Estimates, from a fitted model

compound | ML-estimated band-gap energy [eV]
CoH6S3C4O3 2.99
Ba2SmTa0.26Nb0.74O6 3.83
NaSmP2S5.9Te0.1 2.47
LiHf2N3 2.24
Ba2CdBr6 4.57
NaBaErSb2 0.73
Tm2HgS4 1.98
ZnH8C4Br1.92Cl0.08O2 4.92
La3AsS5I2 (space group Cc) 2.55
Cs0.99Rb0.01LaGeS4 3.54
Zn0.9Mg2.1N2 2.12
RbMn0.95Al0.05As 0.96
Tl3Ta0.97Nb0.03S4 2.23
Ag9As7Cs6S3Se15 1.75
Na9Bi13Se24 0.62
La4GaSbSe9 (space group Aea2, #41) 1.63
Cs2Ba3(B4O7)4 4.84
Hf0.97Cu0.03O2 5.17
SrSnHgSe4 2.06
Sr2LuSbO6 4.09
Mg2Ga2S2O0.3Se2.7 2.78
Sr3Ta6Ge4O26 4.25
Cu1.83Li0.1Mg0.98Si1.03Se4 2.48
Rb2Gd2Sb2Se9 (space group C2/m, #12) 1.33